Approximate values from a learned model for real and hypothetical materials:

With ML-HSE06 + SOC, we obtain for MgS0.4375Se0.5625/In0.5Ga0.5As on AlAs0.4375Sb0.5625(110) (remark: this method failed a lab check) an Ec(second layer) - Ec(first layer) of -1.05 eV.
With ML-HSE06 + SOC, we obtain for the aluminum arsenide–Cd0.25Mg0.75S0.75Se0.25 heterointerface, pseudomorphic on In0.125Ga0.875As(001) (remark: this method failed a lab check) an Ec(second layer) - Ec(first layer) of -0.20 eV.
Calculations on the Si0.71875Ge0.28125–Ge0.875Sn0.125 heterointerface, pseudomorphic on Si(001) with ML-HSE06 + SOC (remark: this method failed a lab check) yield an Ec(second layer) - Ec(first layer) of 0.15 eV.
Calculations on the In0.1875Al0.1875Ga0.625As0.5Sb0.5–Zn0.5Mg0.5Se heterointerface, pseudomorphic on MgS0.5Se0.5(001) with ML-HSE06 + SOC (remark: this method failed a lab check) yield an Ec(second layer) - Ec(first layer) of 0.06 eV.
With ML-HSE06 + SOC, we obtain for the indium arsenide–In0.375Ga0.625As0.6875Sb0.3125 heterointerface, pseudomorphic on GaAs(001) (remark: this method failed a lab check) an Ec(second layer) - Ec(first layer) of 0.44 eV.
With ML-HSE06 + SOC, we obtain for the MgS0.5Se0.25Te0.25–In0.625Al0.375As heterointerface, pseudomorphic on AlAs0.5625Sb0.4375(001) (remark: this method failed a lab check) an Ec(second layer) - Ec(first layer) of -0.76 eV.
Calculations on the Si0.625Ge0.375–Si0.21875Ge0.78125 heterointerface, pseudomorphic on Ge(110) with ML-HSE06 + SOC (remark: this method failed a lab check) yield an Ec(second layer) - Ec(first layer) of 0.22 eV.
With ML-HSE06 + SOC, we obtain for the In0.3125Al0.6875As0.3125Sb0.6875–In0.375Al0.625As0.6875Sb0.3125 heterointerface, pseudomorphic on Cd0.125Mg0.875Se(110) (remark: this method failed a lab check) an Ec(second layer) - Ec(first layer) of -0.17 eV.
Calculations on the In0.3125Ga0.6875P–Si0.65625Ge0.28125Sn0.0625 heterointerface, pseudomorphic on Si0.25Ge0.75(001) with ML-HSE06 + SOC (remark: this method failed a lab check) yield an Ec(second layer) - Ec(first layer) of -0.45 eV.
With ML-HSE06 + SOC, we obtain for the Al0.6875Ga0.3125P–gallium arsenide heterointerface, pseudomorphic on GaAs0.8125P0.1875(001) (remark: this method failed a lab check) an Ec(second layer) - Ec(first layer) of 0.23 eV.
With ML-HSE06 + SOC, we obtain for the In0.5625Al0.125Ga0.3125As–In0.875Al0.125As0.375P0.625 heterointerface, pseudomorphic on GaAs(001) (remark: this method failed a lab check) an Ec(second layer) - Ec(first layer) of 0.16 eV.
Calculations on the In0.4375Ga0.5625P0.1875Sb0.8125–In0.6875Al0.125Ga0.1875As heterointerface, pseudomorphic on GaSb(110) with ML-HSE06 + SOC (remark: this method failed a lab check) yield an Ec(second layer) - Ec(first layer) of -0.65 eV.